Surrogate-model predictions

cubic Rb$_2$S(111) covered by orthorhombic SrCaSi(001) by ML-predicted r2SCAN+rVV10 => work of separation per unit area 0.44 J/m^2